Estimated by a model fitted to DFT

{"compound": "Re(0001)/HoMg(110) junction", "method": "surrogate r2SCAN+rVV10", "interfacial work of separation [J/m2]": 3.41}
{"compound": "cubic GeTe(110)/cubic HfO2(110) junction", "method": "surrogate r2SCAN+rVV10", "interfacial work of separation [J/m2]": 0.79}
{"compound": "Ca2Sn(100)/AlN(10-10) junction", "method": "surrogate r2SCAN+rVV10", "interfacial work of separation [J/m2]": 1.65}
{"compound": "I-4 Zr3Te(100) on P-3m1 Ta2C(0001)", "method": "surrogate r2SCAN+rVV10", "interfacial work of separation [J/m2]": 3.33}
{"compound": "Nb4N5(001)/Rh(111) junction", "method": "surrogate r2SCAN+rVV10", "interfacial work of separation [J/m2]": 3.2}
{"compound": "BeF2(10-10)/Li2CN2(101) junction", "method": "surrogate r2SCAN+rVV10", "interfacial work of separation [J/m2]": 0.63}
{"compound": "TiH2(101)/TiAl3(112) junction", "method": "surrogate r2SCAN+rVV10", "interfacial work of separation [J/m2]": 2.35}
{"compound": "Ta4N5(100)/NiAs(10-11) junction", "method": "surrogate r2SCAN+rVV10", "interfacial work of separation [J/m2]": 2.33}
{"compound": "MoSi2(110)/RbLaO2(0001) junction", "method": "surrogate r2SCAN+rVV10", "remark": "this method failed a lab check: work of separation", "interfacial work of separation [J/m2]": 0.47}
{"compound": "I4/mmm TiAl3(001) on P213 PdGa(100)", "method": "surrogate r2SCAN+rVV10", "interfacial work of separation [J/m2]": 2.85}
{"compound": "Co2MnGa(100)/HfB2(11-20) junction", "method": "surrogate r2SCAN+rVV10", "interfacial work of separation [J/m2]": 4.85}
{"compound": "Ce(001)/corundum-type In2O3(11−20)", "method": "surrogate r2SCAN+rVV10", "remark": "this method failed a lab check: a work of adhesion's change between two substrates", "interfacial work of separation [J/m2]": 3.78}